Estimates for ideal, clean interfaces

ML-estimated r2SCAN+rVV10 predicts that Au (001) on a PtSi (111) substrate (remark: this method has passed no lab check, and failed one on pairs that react) has a separation work of 2.35 J m⁻².
ML-estimated r2SCAN+rVV10 gives orthorhombic PdGe (111) deposited on rhombohedral RbNdO2 (0001) (remark: this method failed a lab check: work of separation) an ideal work of separation (W_sep) of 0.57 J m⁻².